Surrogate-model predictions

aluminium nitride, yttrium-chlorine pair (Y<sub>Al</sub>–Cl<sub>i</sub>)
functional: ML-predicted HSE06
binding energy E<sub>b</sub> for Y<sub>Al</sub><sup>0</sup> + Cl<sub>i</sub><sup>0</sup> ⇌ (Y<sub>Al</sub>-Cl<sub>i</sub>)<sup>0</sup> (positive if bound): 0.53 eV

monoclinic hafnium dioxide (No. 14), nitrogen-vacancy pair (NO–VHf)
functional: ML-estimated HSE06
binding energy E<sub>b</sub> for N<sub>O</sub><sup>+1</sup> + v<sub>Hf</sub><sup>0</sup> ⇌ (N<sub>O</sub>-v<sub>Hf</sub>)<sup>+1</sup> (positive if bound): 5.13 eV

α-quartz silicon dioxide (No. 154), vacancy-copper pair (v<sub>Si</sub>–Cu<sub>i</sub>)
functional: ML-estimated HSE06
binding energy E<sub>b</sub> for v<sub>Si</sub><sup>-4</sup> + Cu<sub>i</sub><sup>+1</sup> ⇌ (v<sub>Si</sub>-Cu<sub>i</sub>)<sup>-3</sup> (positive if bound): 5.4 eV

gallium(III) antimonide, scandium-tellurium pair (ScGa–TeSb)
functional: ML-predicted HSE06
binding energy E<sub>b</sub> for E<sub>F</sub> = E<sub>v</sub> + E<sub>g</sub>/2 (positive if bound): 0.19 eV

HfZrO4 (Pc), La on Zr's site next to Ta on Zr's site, an ordered alloy
functional: ML-HSE06
binding energy E<sub>b</sub> for neutral defects (positive if bound): 4.23 eV

bixbyite In2O3 (Ia-3), Be on In's site next to F on O's site
functional: ML-HSE06
binding energy E<sub>b</sub> for Fermi level at the host's own trapped hole's level (positive if bound): -0.24 eV

β-trisilicon tetranitride, tin-titanium pair (SnSi–TiSi)
functional: ML-estimated HSE06
binding energy E<sub>b</sub> for n-type limit, E<sub>F</sub> = E<sub>c</sub> (positive if bound): -0.96 eV

elemental silicon, silver-sulfur pair (AgSi–SSi)
functional: surrogate HSE06
binding energy E<sub>b</sub> for Ag<sub>Si</sub><sup>-1</sup> + S<sub>Si</sub><sup>+1</sup> ⇌ (Ag<sub>Si</sub>-S<sub>Si</sub>)<sup>0</sup> (positive if bound): 2.31 eV

4H-SiC (P63mc), F on Si's site next to Ga on Si's site
functional: ML-HSE06
binding energy E<sub>b</sub> for F<sub>Si</sub><sup>+1</sup> + Ga<sub>Si</sub><sup>-1</sup> ⇌ (F<sub>Si</sub>-Ga<sub>Si</sub>)<sup>0</sup> (positive if bound): 0.81 eV

hexagonal germanium oxide, calcium-hafnium pair (CaGe–HfGe)
functional: ML-estimated HSE06
binding energy E<sub>b</sub> for Ca<sub>Ge</sub><sup>+1</sup> + Hf<sub>Ge</sub><sup>0</sup> ⇌ (Ca<sub>Ge</sub>-Hf<sub>Ge</sub>)<sup>+1</sup> (positive if bound): 0.82 eV

hafnon (hafnium orthosilicate), barium-tungsten pair (BaSi–WSi)
functional: ML-predicted HSE06
binding energy E<sub>b</sub> for Ba<sub>Si</sub><sup>-2</sup> + W<sub>Si</sub><sup>-2</sup> ⇌ (Ba<sub>Si</sub>-W<sub>Si</sub>)<sup>-4</sup> (positive if bound): -0.86 eV

zinc-blende InP (F-43m), Ta on In's site next to interstitial F
functional: estimated HSE06
binding energy E<sub>b</sub> for neutral defects (positive if bound): 1.54 eV

bixbyite yttrium(III) oxide, lithium-magnesium pair (LiY–MgY)
functional: surrogate HSE06
binding energy E<sub>b</sub> for Li<sub>Y</sub><sup>0</sup> + Mg<sub>Y</sub><sup>0</sup> ⇌ (Li<sub>Y</sub>-Mg<sub>Y</sub>)<sup>0</sup> (positive if bound): 1.19 eV

beta-gallia, bromine-iron pair (BrO–FeGa)
functional: surrogate HSE06
binding energy E<sub>b</sub> for n-type limit, E<sub>F</sub> = E<sub>c</sub> (positive if bound): 0.76 eV

gallium(III) nitride, sulfur-copper pair (S<sub>N</sub>–Cu<sub>i</sub>)
functional: ML-predicted HSE06
binding energy E<sub>b</sub> for S<sub>N</sub><sup>+1</sup> + Cu<sub>i</sub><sup>+1</sup> ⇌ (S<sub>N</sub>-Cu<sub>i</sub>)<sup>+2</sup> (positive if bound): -0.35 eV

θ-aluminium oxide, iron-chromium pair (Fe<sub>Al</sub>–Cr<sub>i</sub>)
functional: ML-predicted HSE06
binding energy E<sub>b</sub> for Fe<sub>Al</sub><sup>0</sup> + Cr<sub>i</sub><sup>+2</sup> ⇌ (Fe<sub>Al</sub>-Cr<sub>i</sub>)<sup>+2</sup> (positive if bound): 0.31 eV

2H-tungsten disulphide (No. 194), molybdenum-molybdenum pair (MoW–MoW)
functional: ML-HSE06
binding energy E<sub>b</sub> for Mo<sub>W</sub><sup>0</sup> + Mo<sub>W</sub><sup>0</sup> ⇌ (Mo<sub>W</sub>-Mo<sub>W</sub>)<sup>0</sup> (positive if bound): -0.17 eV

gallium(III) arsenide, sulfur-nitrogen pair (S<sub>As</sub>–N<sub>i</sub>)
functional: estimated HSE06
binding energy E<sub>b</sub> for E<sub>F</sub> = E<sub>v</sub> + E<sub>g</sub>/2 (positive if bound): 0.86 eV

monoclinic zirconium oxide (No. 14), vacancy-potassium pair (v<sub>Zr</sub>–K<sub>i</sub>)
functional: ML-predicted HSE06
binding energy E<sub>b</sub> for v<sub>Zr</sub><sup>-2</sup> + K<sub>i</sub><sup>+1</sup> ⇌ (v<sub>Zr</sub>-K<sub>i</sub>)<sup>-1</sup> (positive if bound): 2.61 eV

zinc-blende Si<sub>0.5</sub>Ge<sub>0.5</sub>, beryllium-nitrogen pair (Be<sub>i</sub>–N<sub>i</sub>), an ordered alloy
functional: ML-predicted HSE06
binding energy E<sub>b</sub> for Be<sub>i</sub><sup>0</sup> + N<sub>i</sub><sup>-1</sup> ⇌ (Be<sub>i</sub>-N<sub>i</sub>)<sup>-1</sup> (positive if bound): 1.03 eV

hexagonal lanthanum(III) oxide (No. 164), tellurium-hydrogen pair (Te<sub>O</sub>–H<sub>i</sub>)
functional: estimated HSE06
binding energy E<sub>b</sub> for neutral defects (positive if bound): 0.66 eV

h-boron nitride (No. 194), iron-lithium pair (Fe<sub>B</sub>–Li<sub>i</sub>)
functional: surrogate HSE06
binding energy E<sub>b</sub> for neutral defects (positive if bound): 3.96 eV

anatase titania (No. 141), gallium-yttrium pair (GaTi–YTi)
functional: surrogate HSE06
binding energy E<sub>b</sub> for E<sub>F</sub> = E<sub>v</sub> + E<sub>g</sub>/2 (positive if bound): -0.05 eV

cubic diamond (carbon), beryllium-manganese pair (Be<sub>i</sub>–Mn<sub>i</sub>)
functional: ML-predicted HSE06
binding energy E<sub>b</sub> for Be<sub>i</sub><sup>0</sup> + Mn<sub>i</sub><sup>0</sup> ⇌ (Be<sub>i</sub>-Mn<sub>i</sub>)<sup>0</sup> (positive if bound): 1.96 eV

2H-molybdenum(IV) sulfide (No. 194), fluorine-iodine pair (FS–IS)
functional: ML-HSE06
binding energy E<sub>b</sub> for neutral defects (positive if bound): 0.91 eV